These calculated values have been blurred a little, so none is exact.

Next is the Hf3AlN (001)/rhombohedral CuAlO2 (11-20) contact (remark: this method failed a lab check: a barrier's change between two metals on one substrate), where approximate r²SCAN+rVV10 with HSE06 band edges puts the hole barrier at 3.30 eV.
Approximate r²SCAN+rVV10 predicts the work of separation for a BaO2 (001)/Ag2O3 (010) stack to be about 1.33 J/m².
The predicted valence offset (film less substrate) for a tetragonal PbTiO3 (100)/PtP2 (100) stack, using approximate r²SCAN+rVV10 with HSE06 band edges, is -2.1 eV.
In the case of a vacant Zr site (VZr) in monoclinic zirconium oxide (#14) (remark: the host may rearrange around v_Zr(-1); v_Zr can rearrange into a lower defect), the metastable transition level below conduction band (-1/-2) from approximate HSE06 is 2.80 eV.
Checked the approximate HSE06 metastable transition level below conduction band (0/-1) for C incorporated on the N sublattice adjacent to Mg incorporated on the Ga sublattice (CN–MgGa) in wurtzite gallium(III) nitride (#186) and got 2.42 eV.
For Cd in place of Ga or In at the interface of In0.5Ga0.5As on InP(001) (1.43×10¹⁴ per cm²), approximate r2SCAN gives the partition energy (inside In0.5Ga0.5As less inside InP) as about -0.4 eV.
For the GaN (0001)/Ti5Sn3 interface (remark: this method failed its lab check), approximate r²SCAN with HSE06 band edges gives the hole barrier as about 2.82 eV.
Property: metastable transition level above valence band (0/-1); system: As vacancy in zinc-blende AlAs (F-43m); approximate r2SCAN value: 1.7 eV.
The approximate r2SCAN functional places the migration barrier (within the (0 0 1) plane) for Va_{Ga}-mediated Ca_{Ga} diffusion in wurtzite gallium(III) nitride (-4 charge state) (remark: The guest and the vacancy have formal charges of one sign, so they may repel, and be kept together only by the definition) at about 2.48 eV.
As for P on N's site next to interstitial F in wurtzite GaN (P63mc) (remark: F_i can rearrange into a lower defect), the binding energy (positive if they attract) (between neutral defects) with approximate HSE06 comes out at about 0.79 eV.
Question: For P-6m2 WC(11-20) on Pnma NdBO3(100) (remark: this method failed a lab check: work of separation), what is the work of separation in approximate r²SCAN+rVV10? Answer: 2.10 J/m².
Going by approximate HSE06, the migration barrier (in all three dimensions) for H hopping between interstitial positions in rock salt magnesia (+1 charge state) should be 0.51 eV.
In the approximate PBE0 description of Y on Zr's site next to a vacancy of O in monoclinic ZrO2 (P21/c), the binding energy (positive if they attract) (Y_Zr(-1) + v_O(+1) → Y_Zr–v_O(0)) is 0.26 eV.
The approximate r²SCAN+rVV10 with HSE06 band edges number for the electron barrier of Rh (111) bonded to B-type pentoxide-type Ta2O5 (110) is about 1.99 eV.
When Al- or Ga-site Si at the AlN-on-GaN(0001) interface (incorporated dose: 0.71x10^14 at/cm2) is treated with approximate r2SCAN, the segregation energy (from the interior of GaN) is 0.34 eV.
